None of the values below was calculated or measured; each is a machine-learned estimate of what the named method would yield. Some random noise has been added.

The estimated r2SCAN prediction for the work of separation (relaxed, with the impurity staying on whichever surface gives the lower energy) of an interface holding 7.8 Mg atoms per square nanometre between Ta(110) and MoN(10-10) (δ-MoN structure) (remark: not checked against measurements) is 2.02 J/m².
Method: estimated r2SCAN; property: segregation energy per atom (most stable interface position minus a position inside the semiconductor); structure: an extra W atom between lattice sites in the interfacial region of NiGa/Si(111) (remark: an idealized interface); value: -3.6 eV.
Estimated HSE06 | SnO containing substitutional Ge on the Sn site and Fe substituting for Sn as nearest neighbours | neutral binding energy (referenced to the two isolated neutral defects, positive if pairing is favoured) | -0.34 eV
The predicted pair binding energy (neutral charge states, negative if unbound) for a complex of a single Cl atom replacing S and the F-on-S substitution at nearest-neighbour separation in monolayer MoS2, using estimated HSE06, is 1.0 eV.
For InP (F-43m) containing a single O interstitial and a single As atom replacing P as nearest neighbours, the binding energy (cost of moving the two defects far apart, all species neutral) expected from estimated HSE06 is 0.0 eV.
The estimated r2SCAN functional places the relaxed interfacial work of separation for the Re(0001)/HfO2(101) (tetragonal zirconia structure) junction incorporating H at 4.5 atoms per nm² (remark: not checked against measurements) at about 0.92 J/m².
Next is an interface between amorphous SiO1.22N0.52 and Si(001) containing Se at a site normally held by Si (remark: an idealized interface; a learned potential made the glass), where estimated r2SCAN puts the segregation energy (negative when the best interface site is more stable than a site inside the semiconductor) at about -0.26 eV.
In this work, the work of separation after relaxation for Ir(001) bonded to TiO2(100) (rutile structure) with 2.5 N atoms per square nanometre in between (remark: this method failed a lab check: a work of adhesion's change between two substrates) at the estimated r2SCAN+rVV10 level is 1.24 J/m2.
In the case of F at a site normally held by O and one Ag atom in an interstitial position in adjacent positions in the wurtzite ZnO lattice, the binding energy (cost of moving the two defects far apart, all species neutral) from estimated HSE06 is 0.7 eV.
Our estimated r2SCAN estimate of the minimum segregation energy (interface minus semiconductor interior, at the most favourable site) for substitutional P at the Li (bcc)/SiGe(110) interface (remark: an idealized interface) is -1.4 eV.
As for the Co(0001)/MgWO4(010) (wolframite structure) stack with S at a dose of 2.9e14 cm^-2 between the layers (remark: this method failed a lab check: a work of adhesion's change between two substrates), the interfacial work of separation with estimated r2SCAN+rVV10 comes out at 0.28 J/m².
The estimated HSE06 value of the defect binding energy (pair and separate parts all uncharged, positive means bound) for a single Mg atom replacing Ga adjacent to the Sr-on-In substitution in In0.5Ga0.5As, with In and Ga in alternate (001) planes (the real alloy is mostly random) is 0.57 eV.
Q: What is the estimated HSE06 binding energy (separated minus paired, all defects neutral) for a defect pair in zinc-blende InP with an extra Al atom between lattice sites next to a single Sb atom replacing In? A: 0.9 eV.
The pair dissociation energy (energy needed to split the neutral pair into isolated neutral defects) for the Ru_Al substitutional defect and the Ru interstitial side by side in rhombohedral LaAlO3, according to estimated HSE06, is 1.3 eV.
